Surrogate-model predictions

monoclinic HfO₂, Hfᵢ–La_Hf complex; ML-hybrid DFT (HSE06); binding energy (> 0 is attractive) for La_Hf⁻¹ + Hfᵢ⁻¹ -> (La_Hf–Hfᵢ)⁻² 0.3 eV
SiC [P63mc], Co migration by the interstitial mechanism, 4H, charge 0; ML-estimated DFT (r2SCAN); migration barrier 1.57 eV
Al₂O₃ [R-3c], oxygen-vacancy-assisted migration of oxygen-site phosphorus, corundum, 1- charge state; ML-DFT (r2SCAN); migration barrier 4.85 eV